| crystal | symmetry | functional | elastic constant C13 [GPa] |
|---|---|---|---|
| KSr2SiPO7 | Pnma | ML-DFT-r2SCAN | 47 |
| As₂PrSi₂ | Fddd | ML-DFT-r2SCAN | 49 |
| NiRu2 | P-3m1 | ML-DFT-r2SCAN | 161 |
| La₁₀Mo₁₅Si₁₂U₈ | Pnma | ML-DFT-r2SCAN | 66 |
| Ag₂Ge₆O₂₅Se₂Ti₃ | P2₁/c | ML-DFT-r2SCAN | 59 |
| Zr4Si9Ge3Rh4 | R3m | ML-DFT-r2SCAN | 103 |
| BaH₈SrZn₂ | I4̄ | ML-DFT-r2SCAN | 22 |
| Pd₅PtSc₆ | Immm | ML-DFT-r2SCAN | 101 |
| Ag₄Ca₂LaSr | R3̄m | ML-DFT-r2SCAN | 28 |
| BaF₆Pd | R3̄ | ML-r2SCAN+U | 30 |
| BeCdSi2Sb4 | I-4 | ML-DFT-r2SCAN | 41 |
| BiGaPd₂Zr₂ | I4̄2d | ML-DFT-r2SCAN | 94 |